Compound, Space group, System, Functional, Result
Cs6Cd3Rh2O9, "R3, rhombohedral", for T = 300 K, ML-DFT-r2SCAN, median lifetime of heat-carrying phonons 6 ps
Sr2MgIr4Sb3, P-4m2, -, ML-DFT-r2SCAN, daylight transmittance of a 10 nm film 30 %
C21H15BrOS, P-1, -, ML-r2SCAN+rVV10 shifted to the HSE06 gap, Abbe number 13
MgNb2Ag16As2S18, "C2/c, monoclinic", -, ML-r2SCAN+rVV10, K 45 GPa
InRh4P2, "P42/mnm, tetragonal", -, ML-DFT-r2SCAN, mean imaginary dielectric constant ε₂ due to interband transitions at wavelengths of 800 to 2500 nm 36
PtOLi2, Pmmn, -, ML-DFT-r2SCAN, Im ε_inter at ħω = 0.75 eV 13
CaAs2, "I4122, tetragonal", -, ML-DFT-PBEsol, estimated E_g^dir 0.7 eV
Cu2P2O7, "C2/m, monoclinic", -, ML-DFT-r2SCAN, elastic constant C11 188 GPa